# ML estimates for real and hypothetical materials (not first-principles results)

1. Fe(110) in contact with LaScO3(010): ML-r2SCAN+rVV10 with HSE06 band edges electron barrier 2.62 eV
2. ScPd on ZnO(000-1): ML-r²SCAN interface energy -3.93 J/m²